{"compound": "rock-salt MgO(100) with a cubic AlAs(110) overlayer", "method": "ML-r2SCAN+rVV10 with HSE06 band edges", "VBO (AlAs − MgO) [eV]": 2.38}
{"compound": "triclinic Ba3O6Ta", "space_group": "#1", "method": "ML-DFT-r2SCAN", "CBM effective mass [m0]": 7.6}
{"compound": "Mg3Ga2N4", "space_group": "P-3m1", "method": "ML-DFT-HSE06", "εs": 17.7}
{"compound": "tetragonal BO2SY", "space_group": "#99", "system": "at 300 K", "method": "ML-DFT-r2SCAN", "phonon thermal conductivity of the isotopically pure crystal [W m⁻¹ K⁻¹]": 9.8}
{"compound": "monoclinic Bi7Hg7K7SbTi", "space_group": "#12", "system": "(010) slab", "method": "ML-r2SCAN+D4", "specific surface energy [J m-2]": 0.34}
{"compound": "rhombohedral RbLaSe2(10-14) on cubic BaSe(100)", "method": "ML-r2SCAN+rVV10", "remark": "this method failed a lab check", "work of separation [J m-2]": 0.63}
{"compound": "Bi3(O2)(PO4)3", "space_group": "C2", "method": "ML-DFT-HSE06", "estimated Eg [eV]": 3.38}
{"compound": "Ag(100) contact to ML BiOI", "method": "ML-r2SCAN+rVV10", "unrelaxed work of adhesion [J m-2]": 0.50}
{"compound": "NiTe2 contact to ML GaS", "method": "ML-r2SCAN+rVV10", "unrelaxed work of adhesion [J m-2]": 0.24}
{"compound": "Pd2AlGe", "space_group": "P21/m", "method": "ML-DFT-r2SCAN", "bulk modulus B0 [GPa]": 140}
{"compound": "Sn3Ru on amorphous Al2O3", "method": "ML-DFT-r2SCAN", "remark": "a learned potential made the glass; this method failed a lab check", "effective metal work function [eV]": 4.27}
{"compound": "amorphous In8S92", "method": "ML-r2SCAN+rVV10", "remark": "a learned potential made the glass", "ΔEf [eV atom⁻¹]": -0.02}